ML-r2SCAN predicts that rhombohedral BaPdGe2In4 (space group R-3m, #166) has a L* value of 80.0.
ML-r2SCAN with HSE06's shift gives amorphous C–O–H (68 at.% C, 11 at.% O and 21 at.% H, density 2.341 g/cm³) (remark: a learned potential made the glass; this method failed a lab check) a refractive index (633 nm) of 2.492.